Machine-learning estimates, not calculations

Crystal & Symmetry & Case & Theory & Result \\
\hline
zinc-blende CdTe & - & interstitially diffusing S carrying total charge 0 & surrogate r2SCAN & migration barrier 0.55 eV \\
3C-SiC & - & +3 state of Fe(i) & ML-predicted r2SCAN & migration barrier 2.9 eV \\
Sc2O3 & Ia-3 & copper migration by the interstitial mechanism, bixbyite, charge +2 & estimated r2SCAN & migration barrier 1.08 eV \\
bulk 2H-MoS2 & - & diffusing W interstitials with charge +2 & estimated r2SCAN & activation energy for migration 1.3 eV \\
YOF & R-3m & Ti interstitial in the +1 charge state, rhombohedral & ML-estimated HSE06 & migration barrier 1.44 eV \\
SnO2 & P42/mnm & Cr interstitial in charge state +1, rutile & ML-estimated HSE06 & migration barrier 0.44 eV \\
ZnS & F-43m & Ag_int in the +2 charge state, zinc-blende & ML-HSE06 & rate-limiting migration barrier 0.45 eV \\
HfZrO4 & Pc & interstitial Ar diffusion, ordered ferroelectric, charge 0 & ML-estimated HSE06 & migration energy 1.49 eV \\
WC-type TaN & - & vacancy-assisted Fe on Ta sites (with V_Ta) & surrogate r2SCAN & activation energy for migration 2.97 eV \\
AlN & - & Mg in interstitial configuration [0], wurtzite & ML-predicted r2SCAN & kinetic barrier to long-range diffusion 1.41 eV \\
β-Si3N4 & - & interstitial Se atom, q = +1 & ML-predicted r2SCAN & migration barrier 0.35 eV \\
ZnO & P63mc & interstitially diffusing B, q = +1, wurtzite & surrogate HSE06 & migration barrier 1.15 eV \\
ZrSiO4 & I41/amd & Al_int, q = +1, zircon-type & ML-estimated r2SCAN & long-range migration barrier 1.27 eV \\
ZnTe & - & interstitial H in the -1 charge state, zinc-blende & ML-estimated r2SCAN & migration barrier 0.86 eV \\
BAs & F-43m & Zr atom at an interstitial site with charge +2, zinc-blende & ML-estimated HSE06 & energy barrier for diffusion (excluding formation) 2.62 eV \\
Y3Al5O12 & Ia-3d & Fe migration by the interstitial mechanism, garnet, charge 0 & estimated HSE06 & long-range migration barrier 0.52 eV \\
InP & F-43m & Cl_P-V_P pair with charge -1, zinc-blende & ML-estimated HSE06 & migration enthalpy 2.29 eV \\
bulk hexagonal BN & - & interstitial Se in charge state 0 & surrogate HSE06 & activation energy for migration 0.19 eV \\
bcc Mo & - & Se(Mo) diffusing via V(Mo) & estimated r2SCAN & long-range migration barrier 1.62 eV \\
SnO & P4/nmm & Mn(i) in the 0 charge state, tetragonal & ML-predicted HSE06 & migration barrier 0.52 eV \\
Pt & - & F interstitial, fcc & surrogate r2SCAN & migration barrier 0.97 eV \\
bixbyite Y2O3 & - & Cl_O-V_O pair [+3] & ML-predicted r2SCAN & kinetic barrier to long-range diffusion 1.78 eV \\
LaAlO3 & R-3c & Sb migration by the interstitial mechanism, rhombohedral, charge +5 & estimated r2SCAN & kinetic barrier to long-range diffusion 2.87 eV \\
YF3 & - & interstitial N atoms in the +1 charge state, orthorhombic & estimated HSE06 & diffusion barrier 1.18 eV \\
monoclinic HfO2 & - & Hf-site In with an adjacent Hf vacancy in the -5 charge state & estimated HSE06 & rate-limiting migration barrier 2.4 eV \\
GaN & P63mc & Ni hopping via vacancies, wurtzite, on Ga's site, paired with a vacancy of Ga, charge -2 & surrogate r2SCAN & migration enthalpy 2.3 eV \\
rutile GeO2 & - & Sr_Ge–V_Ge complex in charge state -6 & ML-predicted HSE06 & migration barrier 2.61 eV \\
silicon & - & interstitial C carrying total charge -2 & ML-r2SCAN & migration energy 0.57 eV \\
In2O3 & Ia-3 & W_int(+6), bixbyite & ML-HSE06 & rate-limiting migration barrier 1.74 eV \\
Si2N2O & Cmc21 & C migration by the vacancy mechanism, orthorhombic, on N's site, paired with a vacancy of N, charge +2 & ML-HSE06 & migration barrier 4.07 eV \\
θ-Al2O3 & - & Cr interstitial with charge +1 & ML-predicted r2SCAN & migration energy 0.42 eV \\
CaF2 & - & Pt in interstitial configuration with charge 0, fluorite-type & surrogate HSE06 & migration barrier 1.01 eV \\